Crystal & Functional & Remark & Work of separation (WoS) [J/m²] \\
\hline
Pd(001) on MgF2(100) (rutile structure) & ML-r2SCAN+rVV10 & this method failed a lab check & 0.43 \\
BaO-terminated BaZrO3(001) (cubic perovskite structure) with a Fe(110) overlayer & ML-r2SCAN+rVV10 & this method failed a lab check & 1.03 \\
SnO2(110) (rutile structure) with a CuZn(110) overlayer & ML-r2SCAN+rVV10 & this method failed a lab check & 1.53 \\
Rh(001) on Pt2Si(101) (ThH2 structure) & ML-r2SCAN+rVV10 & this method failed a lab check & 3.59 \\
Mg(0001) on CaMoO4(001) (scheelite structure) & ML-r2SCAN+rVV10 & this method failed a lab check & 0.88 \\
Ti-terminated Ti2SC(0001) (211 MAX structure) with an Os(0001) overlayer & ML-r2SCAN+rVV10 & this method failed a lab check & 5.69 \\
LaPO4(010) (monazite structure) with a Na(110) overlayer & ML-r2SCAN+rVV10 & this method failed a lab check & 0.43 \\
Y2Si2O7(110) (thortveitite structure) with an Os(0001) overlayer & ML-r2SCAN+rVV10 & this method failed a lab check & 1.19 \\
Pt3Sn(111) on LaB6(111) (calcium hexaboride structure) & ML-r2SCAN+rVV10 & this method failed a lab check & 2.24 \\
MoB2(01−12) (rhombohedral MoB2 structure) with a Ni(111) overlayer & ML-r2SCAN+rVV10 & this method failed a lab check & 3.97 \\
PtCoO2(11−20) (delafossite structure) with an In(101) overlayer & ML-r2SCAN+rVV10 & this method failed a lab check & 1.97 \\
HfSi(210) (FeB structure) with an Al(001) overlayer & ML-r2SCAN+rVV10 & this method failed a lab check & 2.36 \\
ZrSi(210) (FeB structure) with a Pd(001) overlayer & ML-r2SCAN+rVV10 & this method failed a lab check & 4.42 \\
Tl(0001) on Al2O3(100) (β-gallia structure) & ML-r2SCAN+rVV10 & this method failed a lab check & 0.38 \\
TiAl-terminated Ti3AlN(111) (antiperovskite structure) with a Rh(111) overlayer & ML-r2SCAN+rVV10 & this method failed a lab check & 6.08 \\
Sb2O3(100) (valentinite structure) with a Mo(110) overlayer & ML-r2SCAN+rVV10 & this method failed a lab check & 1.00 \\
TiN(001) on PtSi(210) (MnP structure) & ML-r2SCAN+rVV10 & this method failed a lab check & 1.64 \\
TaB(101) (CrB structure) with a Pt(001) overlayer & ML-r2SCAN+rVV10 & this method failed a lab check & 5.03 \\
B-terminated ReB2(0001) (rhenium diboride structure) with an Ir(111) overlayer & ML-r2SCAN+rVV10 & this method failed a lab check & 3.54 \\
La2SiO5(−101) (X1 oxyorthosilicate structure) with an AgMg(110) overlayer & ML-r2SCAN+rVV10 & this method failed a lab check & 0.95 \\
Pt(111) on Pd2Si(0001) (Fe2P structure) & ML-r2SCAN+rVV10 & this method failed a lab check & 3.54 \\
CaZrO3(001) (orthorhombic perovskite structure) with a Pd(111) overlayer & ML-r2SCAN+rVV10 & this method failed a lab check & 1.36 \\
TiAl-terminated Ti3AlN(001) (antiperovskite structure) with an In(101) overlayer & ML-r2SCAN+rVV10 & this method failed a lab check & 2.01 \\
HfC(110) (rock salt structure) with a CuPd(110) overlayer & ML-r2SCAN+rVV10 & this method failed a lab check & 4.01 \\
Ga2O3(11−20) (corundum structure) with an Ag(111) overlayer & ML-r2SCAN+rVV10 & this method failed a lab check & 0.86 \\
ZrO2(001) (tetragonal zirconia structure) with a Sn(100) overlayer & ML-r2SCAN+rVV10 & this method failed a lab check & 0.46 \\
B-terminated Ta2B(001) (CuAl2 structure) with a Nb(110) overlayer & ML-r2SCAN+rVV10 & this method failed a lab check & 5.17 \\
Pt2Si(100) (ThH2 structure) with a Ca(001) overlayer & ML-r2SCAN+rVV10 & this method failed a lab check & 2.85 \\
WC-terminated W2C(110) (ζ-Fe2N structure) with a Bi(0001) overlayer & ML-r2SCAN+rVV10 & this method failed a lab check & 1.62 \\
Re(0001) on TiSi2(111) (C49 structure) & ML-r2SCAN+rVV10 & this method failed a lab check & 4.11 \\
IrO2(101) (rutile structure) with a Sb(0001) overlayer & ML-r2SCAN+rVV10 & this method failed a lab check & 1.25 \\
Pt2Si(112) (ThH2 structure) with an Ag(001) overlayer & ML-r2SCAN+rVV10 & this method failed a lab check & 2.40 \\